Estimates, from a fitted model

For each compound: ML-estimated atomic volume [Å³/atom]; ML-estimated enthalpy of formation [eV/atom]; ML-estimated thermal conductivity [W m⁻¹ K⁻¹]
Mg2Co2.4P7Rh9.6 = 13.23 -0.73 5.8
Ag2ScSi4O10F [P2_1/m, No. 11] = 13.02 -2.80 1.51
Cs2TiN6O18 = 14.51 -0.87 1.16
AgSbS3 = 22.4 -0.21 0.64
BS3Cl3O9 = 17.15 -1.32 2.12
BaCa2MgGe2O8 = 13.37 -2.85 2.77
K2LiYB2O6 = 12.98 -2.83 2.00
NAl6H6 = 12.03 -0.17 14.2
Gd4Nb2CrCl2O19 = 14.32 -2.52 1.88
KLi2Ge12B3O30 = 12.05 -2.12 2.48
LaMgS = 24.7 -1.56 18.3
Er2Cu2P [P42/mnm] = 18.37 -0.80 17.9
Cu5Si3 = 12.83 -0.06 58
Te2TiCl6 [P-1, No. 2] = 29.0 -1.12 0.98
NdGe2Rh3 = 16.82 -0.87 24.3
BH8C5BrO = 10.82 -0.30 1.94
Nd2Se3MoS12 = 24.2 -0.83 1.10
RbNbSe2 = 23.5 -1.15 2.67
Eu3Pd12Rh4 = 16.98 -0.35 26.6
Y2Ba3Cu2Se10Pt = 25.8 -1.49 0.66
K2Fe2H8N4Cl2O13 = 12.33 -0.86 1.47
Cs2Si2H8Se3N10 [P-1, No. 2] = 15.30 -0.26 1.20
Ba3InRhO6 = 15.73 -2.36 1.46
CaHf7O12 [R-3] = 12.30 -3.52 3.38